Learned estimates of DFT results for known or invented materials:

With ML-r2SCAN with HSE06 band edges, we obtain for a missing O atom in O6 Ra2 Sr1 W1 (space group No. 12) (in the growth that favours it most) (remark: further charges may be stable) a formation energy for E_F in the middle of the band gap of -1.6 eV.